* KZn₂O₂F(110) surface [Cmc2₁, no. 36], from the bulk band edges: ML-r²SCAN VBM depth below vacuum 4.9 eV
* NaCuO [I4/mmm]: ML-r²SCAN εs 6.3